Machine-learning estimates, not calculations

crystal	symmetry	case	theory	remark	result
4H-SiC	P63mc	single Se atom replacing Si paired with the Cr_i defect at nearest-neighbour distance	estimated HSE06	-	binding energy (positive if they attract) (Se_Si(+2) + Cr_i(+1) → Se_Si–Cr_i(+3)) -0.84 eV
alpha-Al2O3	R-3c	nearest-neighbor pair of Si substituting for Al and a P_Al substitution	ML-estimated HSE06	shallow levels aren't counted	+1/-1 thermodynamic level below the CBM 2.43 eV
cubic Sc2O3	-	complex of one Ti atom in place of a host Sc atom and a single Si atom replacing Sc at nearest-neighbour separation	surrogate HSE06	-	charge-neutral pair binding energy 0.76 eV
zinc-blende GaSb	-	one Cu atom in an interstitial position and the Cl_i defect on neighbouring sites	ML-predicted HSE06	shallow levels aren't counted	thermodynamic charge transition level (+2/0) from the valence band 0.13 eV